Estimates from a network trained on simulations for real and hypothetical materials (not simulated directly):

[ML-r2SCAN+rVV10] melt-quenched amorphous (SiO2)0.46(MgO)0.471(La2O3)0.07 (remark: a learned potential made the glass): Young's modulus = 94 GPa
[ML-r2SCAN+rVV10] amorphous Si30Ge5Sb49Bi16 (remark: a learned potential made the glass): Young's modulus = 41.0 GPa
[ML-r2SCAN] a-Fe60Ta17B23 (remark: a learned potential made the glass; the modulus is about 15% above a fully relaxed glass's): Young's modulus = 185 GPa
[ML-r2SCAN+rVV10] amorphous Si68N32 at 2.592 g/cm³ (remark: a learned potential made the glass): Young's modulus = 162 GPa
[ML-r2SCAN+rVV10] melt-quenched amorphous (HfO2)0.74(TiO2)0.15(SiO2)0.05(ZrO2)0.06 (remark: a learned potential made the glass): Young's modulus = 142 GPa
[ML-r2SCAN] melt-quenched amorphous Co59Si15B26 (remark: a learned potential made the glass; the modulus is about 15% above a fully relaxed glass's): Young's modulus = 206 GPa
[ML-r2SCAN+rVV10] amorphous Zr77Ta23 oxide (remark: a learned potential made the glass): Young's modulus = 130 GPa
[ML-r2SCAN+rVV10] melt-quenched amorphous (In2O3)0.504(SnO2)0.331(ZnO)0.165 (remark: a learned potential made the glass): Young's modulus = 111 GPa
[ML-r2SCAN+rVV10] melt-quenched amorphous As32Sb21Te29S18 (remark: a learned potential made the glass): Young's modulus = 21.0 GPa
[ML-r2SCAN+rVV10] melt-quenched amorphous (GeO2)0.798(B2O3)0.064(SiO2)0.117(SnO2)0.021 (remark: a learned potential made the glass): Young's modulus = 43.8 GPa
[ML-r2SCAN] amorphous Fe66B26C8 (remark: a learned potential made the glass; the modulus is about 15% above a fully relaxed glass's): Young's modulus = 207 GPa
[ML-r2SCAN+rVV10] melt-quenched amorphous In50Te50 (at.%) (remark: a learned potential made the glass): Young's modulus = 31.2 GPa
[ML-r2SCAN+rVV10] amorphous Te71Ba29 oxide (remark: a learned potential made the glass): Young's modulus = 34.0 GPa
[ML-r2SCAN+rVV10] amorphous As43S4Sn5Te48 (remark: a learned potential made the glass): Young's modulus = 20.8 GPa
[ML-r2SCAN+rVV10] melt-quenched amorphous Ge23Se10S67 (remark: a learned potential made the glass): Young's modulus = 11.6 GPa
[ML-r2SCAN+rVV10] melt-quenched amorphous Si0.94Sc0.06O1.026N0.629 (remark: a learned potential made the glass): Young's modulus = 134 GPa
[ML-r2SCAN+rVV10] melt-quenched amorphous Hf0.31Si0.3Al0.25Zr0.14O0.861N0.676 (remark: a learned potential made the glass): Young's modulus = 156 GPa
[ML-r2SCAN+rVV10] melt-quenched amorphous Zn18Se82 (remark: a learned potential made the glass): Young's modulus = 17.7 GPa
[ML-r2SCAN+rVV10] melt-quenched amorphous Hf49Te14Se37 (remark: a learned potential made the glass): Young's modulus = 70 GPa
[ML-r2SCAN] amorphous Hf67B28Ba5 (remark: a learned potential made the glass; the modulus is about 15% above a fully relaxed glass's): Young's modulus = 102 GPa
[ML-r2SCAN+rVV10] melt-quenched amorphous (HfO2)0.635(Al2O3)0.12(SiO2)0.168(Nb2O5)0.078 (remark: a learned potential made the glass): Young's modulus = 125 GPa
[ML-r2SCAN+rVV10] melt-quenched amorphous Hf0.78Zr0.12Si0.1O0.762N0.825 (remark: a learned potential made the glass): Young's modulus = 162 GPa
[ML-r2SCAN+rVV10] melt-quenched amorphous Si0.54Ta0.46O0.892N0.892 (remark: a learned potential made the glass): Young's modulus = 137 GPa
[ML-r2SCAN+rVV10] melt-quenched amorphous Sb28Te47S25 (remark: a learned potential made the glass): Young's modulus = 20.2 GPa